Machine-learning estimates, not calculations

- wurtzite ZnO, extra F atom between lattice sites adjacent to a single Ag atom replacing Zn: estimated HSE06 stabilization energy of the pair in Ag_Zn(-1) + F_i(-1) → Ag_Zn–F_i(-2) -0.2 eV
- silicon, substitutional Ag on the Si site as a nearest neighbour of the Pt_Si substitutional defect: estimated HSE06 association energy for Ag_Si(-1) + Pt_Si(0) → Ag_Si–Pt_Si(-1) 1.72 eV
- alpha-quartz SiO2, Fe on Si's site next to N on O's site: ML-predicted HSE06 binding energy of the pair in charge state -1 0.33 eV
- crystalline InGaZnO4, with Ga and Zn ordered in rows, Y on Zn's site next to a vacancy of Zn: ML-predicted HSE06 pair binding energy (Y_Zn(+1) + v_Zn(0) → Y_Zn–v_Zn(+1)) 0.45 eV
- hexagonal La2O3, tungsten at a lanthanum site beside a gallium atom occupying an oxygen site: ML-HSE06 binding energy with pair and constituents neutral 3 eV
- wurtzite GaN (P63mc), Mo on Ga's site next to Zr on Ga's site: surrogate HSE06 binding energy (positive if they attract) (Mo_Ga(+3) + Zr_Ga(+1) → Mo_Ga–Zr_Ga(+4)) -1.33 eV
- monoclinic HfO2, nearest-neighbor pair of an extra, interstitial Co atom and substitutional Ba on the Hf sublattice: estimated HSE06 complex binding energy with E_F at the host's own trapped hole's level -0.24 eV
- diamond-cubic Ge, one Sn atom in place of a host Ge atom immediately neighbouring the Fe interstitial: ML-HSE06 reaction energy gain for Sn_Ge(0) + Fe_i(+1) → Sn_Ge–Fe_i(+1) 0.04 eV
- rutile GeO2, Hf at a Ge site next to a Mg atom occupying a Ge site: surrogate HSE06 binding energy of the complex formed via Hf_Ge(0) + Mg_Ge(+1) → Hf_Ge–Mg_Ge(+1) 0.33 eV
- rock-salt MgO, 1NN complex of one N atom in place of a host O atom with substitutional K on the Mg site: ML-predicted HSE06 energy lowering upon pairing, K_Mg(+1) + N_O(+2) → K_Mg–N_O(+3) 2.79 eV
- Hf0.5Zr0.5O2 in hafnia's polar orthorhombic form, with Hf and Zr in alternate (001) planes, nearest-neighbor pair of a vacancy on the Hf site and O on the Hf site: ML-predicted HSE06 binding energy for O_Hf(0) + v_Hf(-1) → O_Hf–v_Hf(-1) 1.12 eV
- bixbyite Sc2O3, interstitial K atom with one Cl atom in an interstitial position as its nearest neighbour: ML-predicted HSE06 binding energy of the +2 complex 0 eV
- α-Al2O3, nearest-neighbor pair of W at an Al site and Fe at an Al site: ML-estimated HSE06 pair binding energy (Fe_Al(-2) + W_Al(-2) → Fe_Al–W_Al(-4)) -0.14 eV
- zinc-blende SiGe (F-43m), complex of In in place of one Ge atom and a N atom at an interstitial site, an ordered alloy: estimated HSE06 binding energy with pair and constituents neutral 0.89 eV
- bixbyite In2O3 (Ia-3), nearest-neighbor pair of a tungsten atom occupying an indium site and copper in place of one indium atom: ML-HSE06 binding energy (positive if they attract) (Cu_In(-1) + W_In(+3) → Cu_In–W_In(+2)) 1.55 eV
- wurtzite AlN, N interstitial paired with a single H interstitial at nearest-neighbour distance: ML-predicted HSE06 association energy for H_i(+1) + N_i(-1) → H_i–N_i(0) 2.5 eV